Estimates, from a fitted model

# ML-estimated enthalpy of formation from the elements [eV/atom]; ML-estimated thermal conductivity [W/(cm K)]
Ag3SbO4 is -0.8 0.016
Cl3Li6N is -1.4 0.020
AuBr4Cs is -0.9 0.0039
Rh0.13Ir0.87Te1.92 is -0.35 0.079
Bi2FeS4 is -0.42 0.011
O3Pb2Se is -1.0 0.013
Sc2Cu3 is -0.25 0.36
Er2W is 0.07 0.10
O4SbY [P2/c] is -2.7 0.057
Br4Cl6Co2Cu3 is -0.77 0.015
GdCo0.94Ni0.06O2.968 is -2.6 0.049
La2Zn5Sn2SeS11 is -1.2 0.009
RbAlCl4 is -2.1 0.0077
BrRhS is -0.59 0.08
Br4K2Sn is -1.5 0.0053
DyFO is -4.2 0.051